# ML estimates for possibly hypothetical materials

monoclinic C20H28CuNa2O26 [C2/m] by ML-r²SCAN → electronic permittivity 2.69
orthorhombic PaBiCl8 [Pnma], (210) surface plane, from the bulk band edges by ML-HSE06 → ionization energy 8.66 eV
F-43m AlP(100)/P6_3/mmc Ti3AlC2(0001) by ML-r2SCAN+rVV10 (remark: this method failed a lab check) → work of separation 3.78 J/m²
BL TaMnTe3 by ML-r2SCAN+rVV10 (remark: this method failed a lab check) → work of separation 0.327 J/m²
LaIn2Al [P-3m1], (0001) surface by ML-r²SCAN → work function 3.58 eV
In0.6875Ga0.3125Sb/GaAs0.6875Sb0.3125 grown on InAs(001) by ML-HSE06 with spin–orbit coupling (remark: this method failed a lab check) → hole barrier from the first layer into the second 0.36 eV
amorphous Al61Sb39 oxynitride with 14% N by ML-r²SCAN (remark: a learned potential made the glass) → predicted gap with tail states 2.61 eV
orthorhombic BaCsSb [Immm] by ML-HSE06 → electronic permittivity 6.11
a-Ba0.7Hf0.3O1.3 on WS2 monolayer by ML-r2SCAN with hybrid band edges (remark: a learned potential made the glass; this method failed a lab check) → electron barrier 3.11 eV
AlAs0.375Sb0.625/In0.9375Al0.0625As grown on InP(001) by ML-HSE06 with spin–orbit coupling (remark: this method failed a lab check) → hole barrier from the first layer into the second 0.05 eV
hexagonal SnScH [P-6m2], (11-20) surface plane by ML-RPBE → adsorption energy of H by RPBE -0.17 eV
amorphous Al54Sb33La13 oxynitride with 25% N by ML-r²SCAN (remark: a learned potential made the glass) → predicted gap with tail states 2.51 eV